Approximate values from a learned model for possibly hypothetical materials (not simulated directly):

Compound & Space group & Method & Result \\
\hline
ScRh5Ga4 & P4/mmm & ML-r²SCAN & plasma frequency 3.97 eV \\
tetragonal Co$_6$As & No. 123 & ML-r²SCAN & plasma frequency 4.65 eV \\
Th10AsPSe8 & Cmmm & ML-r²SCAN & plasma frequency 3.85 eV \\
rhombohedral Sc$_8$AlZn$_6$Ge & No. 166 & ML-r²SCAN & plasma frequency 2.97 eV \\
Zr3NiCu2Zn3 & I4/mmm & ML-r²SCAN & plasma frequency 3.43 eV \\
rhombohedral SrLaZn & No. 161 & ML-r²SCAN & plasma frequency 2.28 eV \\
tetragonal Ni$_5$GePt & No. 139 & ML-r²SCAN & plasma frequency 4.41 eV \\
tetragonal MgFeCu$_2$ & No. 119 & ML-r²SCAN & plasma frequency 6.10 eV \\
Ba16ZrAlAg4 & Amm2 & ML-r²SCAN & plasma frequency 1.09 eV \\
monoclinic Ca$_3$Ag$_2$Zn$_4$ & No. 12 & ML-r²SCAN & plasma frequency 5.07 eV \\
tetragonal SrFeZnGa$_2$ & No. 123 & ML-r²SCAN & plasma frequency 1.62 eV \\
monoclinic PdCu$_4$Au & No. 12 & ML-r²SCAN & plasma frequency 6.91 eV \\
MgZr4ZnGa2 & P-6m2 & ML-r²SCAN & plasma frequency 2.71 eV \\
tetragonal Fe$_{12}$PtAu$_3$ & No. 139 & ML-r²SCAN & plasma frequency 5.67 eV \\
orthorhombic Y$_3$Sn$_3$Ru$_2$Rh$_3$Au & No. 47 & ML-r²SCAN & plasma frequency 3.24 eV \\
monoclinic BaSr$_{12}$ScNi$_2$Ir & No. 5 & ML-r2SCAN, from the Fermi surface & mean plasma frequency 1.63 eV \\
trigonal Ag$_3$Sb$_2$ & No. 164 & ML-r²SCAN & plasma frequency 5.82 eV \\
monoclinic DyRe$_2$Pt$_8$Pb$_2$ & No. 14 & ML-r²SCAN & plasma frequency 2.32 eV \\
TaAu4Zn5 & P4/mmm & ML-r²SCAN & plasma frequency 6.62 eV \\
monoclinic Hf$_3$Ni$_2$Cu$_2$P$_4$ & No. 6 & ML-r²SCAN & plasma frequency 1.78 eV \\
hexagonal IrSi & No. 191 & ML-r²SCAN & plasma frequency 5.71 eV \\
rhombohedral AcLa$_4$Zn$_{10}$Ir$_{12}$ & No. 166 & ML-r²SCAN & plasma frequency 2.84 eV \\
monoclinic Ir$_3$Ge$_2$Te & No. 14 & ML-r²SCAN & plasma frequency 3.42 eV \\
Ge5Te3 & P21/m & ML-r2SCAN+rVV10 & plasma frequency 1.62 eV \\
K2UZr2S6 & I4/mmm & ML-r2SCAN+rVV10 & plasma frequency 1.96 eV \\
orthorhombic Pd$_6$AuIn$_5$ & No. 71 & ML-r²SCAN & plasma frequency 6.76 eV \\
tetragonal Ti$_5$Ir$_4$Pt & No. 123 & ML-r²SCAN & plasma frequency 4.97 eV \\
orthorhombic NaNb$_6$Te$_8$ & No. 47 & ML-r²SCAN & plasma frequency 1.82 eV \\
La3AuTe & P21/m & ML-r2SCAN+rVV10 & plasma frequency 1.98 eV \\
Ti6ZnSb & Pm-3 & ML-r²SCAN & plasma frequency 2.48 eV \\
Ho3ErSi8Pd8 & P6/mmm & ML-r²SCAN & plasma frequency 4.07 eV \\
tetragonal SrMgNi$_2$ & No. 111 & ML-r²SCAN & plasma frequency 3.44 eV \\